compound, symmetry, system, theory, remark, result
GaAs, #216, Mg_{Ga}, ML-r2SCAN with HSE06 band edges, further charges may be stable, (0/1−) CTL above the VBM 0.02 eV
La5Sc4Mn5B6O30, P-1, -, ML-r2SCAN+U, -, elastic shear modulus 67 GPa
Ra2Ca3Si2N6(001) slab, #2, -, ML-DFT (r2SCAN), -, VBM depth below vacuum 1.64 eV
Np2O3, #14, "V_{O}⁰, O-rich", ML-DFT (r2SCAN), -, ΔEf 6.59 eV
glassy AsSbSe (atomic ratio As:Sb:Se = 19:35:46), -, -, an ML model of a learned potential, -, ρ_mass 5.11 g/cc
In8P7N, #66, -, ML-r2SCAN+rVV10, -, bulk modulus B 71 GPa
V2RhC, #82, -, ML-DFT (PBEsol), -, bulk modulus B 263 GPa
Ti2TcIn, #187, -, ML-DFT (r2SCAN), -, formation energy per atom -0.31 eV per atom
trigonal CaO2H2 (0001)/cubic KHgF3 (100) interface, -, -, ML-r2SCAN+rVV10 with HSE06 band edges, -, valence-band edge of CaO2H2 above that of KHgF3 -0.93 eV
P42/mnm RuO2(100) on P63mc MgTe(10-10), -, -, ML-r2SCAN+rVV10 with HSE06 band edges, this method failed a lab check, Schottky barrier height for electrons 2.45 eV
Fe2AuC, #160, -, ML-DFT (r2SCAN), -, formation energy per atom 0.16 eV per atom
Li2ZnGeS4, #7, V_{Zn}, ML-DD-RSH-CAM, further charges may be stable, (0/1−) CTL above the VBM 1.97 eV
Na7O2(NO4), #8, (021) face, ML-DFT (PBEsol), -, surface energy 0.33 J m-2
Rb4Zn3F10, I4/mmm, -, ML-DFT (r2SCAN), -, elastic shear modulus 26.8 GPa
glassy MgTeSe (atomic ratio Mg:Te:Se = 20:54:26), -, -, ML-r2SCAN+rVV10, a learned potential made the glass, ΔEf -0.30 eV per atom
monolayer MoS2/a-Hf0.6Al0.4O1.8 interface, -, -, ML-r2SCAN with hybrid band edges, a learned potential made the glass; this method failed a lab check, conduction-band edge of Hf0.6Al0.4O1.8 above that of MoS2 2.39 eV
cubic AlP (110) deposited on orthorhombic SrV2O6 (100), -, -, ML-r2SCAN+rVV10, this method failed a lab check, work of separation W_sep 0.77 J m-2
amorphous Se70Ni27B3 oxynitride with 45% N, -, -, ML-r2SCAN+rVV10, a learned potential made the glass, Young's modulus 40.6 GPa
Ba3W2O9, C2/c, -, ML-hybrid DFT (HSE06), -, formation energy per atom -2.69 eV per atom
BaPd, #221, "diffusion of interstitial Ba, path: the easiest", ML-r2SCAN on a learned potential's paths, -, E_mig 0.22 eV
SrAu2O4, #88, Li_{Sr}, ML-r2SCAN with HSE06 band edges, further charges may be stable, (0/1−) CTL above the VBM 0.72 eV
Ga2Mo3O12, #167, -, "ML-r2SCAN+rVV10, averaged at 300 K", -, average hole effective mass 7.3 m_e
Hf2MgAlNi2PdPt, #6, -, ML-DFT (r2SCAN), -, estimated band gap 0.00 eV
Cs2Rb2YMg3Cl13, #149, -, ML-r2SCAN+rVV10, -, effective mass of holes 12.1 m_e